Estimated by a model fitted to DFT

At the surrogate DFT-HSE06 level, a substitutional B impurity at the Zr site neighboring a substitutional Ca impurity at the Zr site in ordered Hf0.5Zr0.5O2 [Pc] (chemically ordered alloy) (remark: shallow levels aren't counted) shows a transition level above valence band (+1/0) of 0.86 eV. According to ML-DFT-HSE06, a substitutional P impurity at the Hf site neighboring H in an interstitial position in baddeleyite-type hafnium oxide has a binding energy (positive if they attract) (Fermi level at the conduction band's bottom) of 0.53 eV. According to estimated DFT-HSE06, Ni on Si's site next to Ru on Si's site in diamond cubic Si [Fd-3m] (remark: shallow levels aren't counted) has a transition level above valence band (+1/0) of 0.6 eV. At the estimated DFT-HSE06 level, a substitutional Sb dopant neighboring Cu in an interstitial position in cubic diamond (carbon) (remark: shallow levels aren't counted) shows a transition level above valence band (+1/0) of 2.85 eV. According to ML-estimated DFT-HSE06, a substitutional B impurity at the C site neighboring a substitutional Zn impurity at the Si site in 4H-silicon carbide has a binding energy (positive if they attract) (B_C(-1) + Zn_Si(-2) → B_C–Zn_Si(-3)) of -1.55 eV. According to surrogate DFT-HSE06, a substitutional Cd impurity at the Ga site neighboring a substitutional Zn impurity at the Ga site in wurtzite gallium nitride [P63mc] (remark: shallow levels aren't counted) has a transition level above valence band (0/-1) of 0.43 eV. According to ML-predicted DFT-HSE06, N in an interstitial position neighboring Ni in an interstitial position in beta-gallium oxide [C2/m] (remark: shallow levels aren't counted) has a transition level below conduction band (+3/+2) of 2.71 eV. According to surrogate DFT-HSE06, a substitutional F impurity at the Ge site neighboring a substitutional In impurity at the Si site in zinc-blende Si0.5Ge0.5 (chemically ordered alloy) has a binding energy (positive if they attract) (between neutral defects) of 2.37 eV. According to estimated DFT-HSE06, K on Si's site next to Re on Si's site in α-quartz SiO2 [P3221] (remark: shallow levels aren't counted) has a transition level above valence band (0/-1) of 3.34 eV. According to ML-estimated DFT-HSE06, a substitutional N impurity at the O site neighboring a substitutional Na impurity at the Al site in α-alumina [R-3c] (remark: shallow levels aren't counted) has a transition level above valence band (+1/0) of 2.18 eV. According to surrogate DFT-HSE06, a substitutional Ge impurity at the In site neighboring a substitutional Si impurity at the In site in IGZO [P2/m] (chemically ordered alloy) has a binding energy (positive if they attract) (Ge_In(+1) + Si_In(+1) → Ge_In–Si_In(+2)) of -0.15 eV. At the surrogate DFT-HSE06 level, a N-site vacancy neighboring Fe in an interstitial position in w-aluminum nitride (remark: shallow levels aren't counted) shows a transition level above valence band (0/-1) of 4.41 eV. At the ML-predicted DFT-HSE06 level, a substitutional Mo impurity at the Ga site neighboring Ni in an interstitial position in ZB gallium arsenide (remark: shallow levels aren't counted) shows a transition level below conduction band (+2/+1) of 1.21 eV. According to ML-predicted DFT-HSE06, H in an interstitial position neighboring Ni in an interstitial position in B1 magnesium oxide has a binding energy (positive if they attract) (H_i(-1) + Ni_i(0) → H_i–Ni_i(-1)) of 0.53 eV. According to estimated DFT-HSE06, a substitutional Y impurity at the Zr site neighboring a substitutional Zn impurity at the Zr site in baddeleyite (zirconia) (remark: shallow levels aren't counted) has a transition level above valence band (+1/0) of 0.47 eV. According to estimated DFT-HSE06, a substitutional Hf impurity at the B site neighboring a substitutional Li impurity at the B site in h-boron nitride [P63/mmc] has a binding energy (positive if they attract) (Hf_B(0) + Li_B(-2) → Hf_B–Li_B(-2)) of 1.14 eV. At the surrogate DFT-HSE06 level, a substitutional Al dopant neighboring a substitutional Na dopant in diamond-cubic germanium (remark: shallow levels aren't counted) shows a transition level above valence band (0/-2) of 0.3 eV. At the ML-predicted DFT-r2SCAN level, V_Co-mediated S_Co diffusion in cobalt disilicide [Fm-3m] (fluorite-type) shows a migration barrier of 2.82 eV. At the surrogate DFT-HSE06 level, a substitutional Mg impurity at the In site neighboring Na in an interstitial position in bixbyite indium oxide [Ia-3] (remark: shallow levels aren't counted) shows a transition level above valence band (+1/0) of 0.37 eV. According to estimated DFT-HSE06, a substitutional Ca impurity at the Mo site neighboring F in an interstitial position in 2H-molybdenum disulfide [P63/mmc] (remark: shallow levels aren't counted) has a transition level above valence band (0/-1) of 0.15 eV. According to ML-predicted DFT-r2SCAN, Ge_i migration in hafnium silicate [I41/amd] (zircon-type, q = -2) has a migration barrier of 0.81 eV.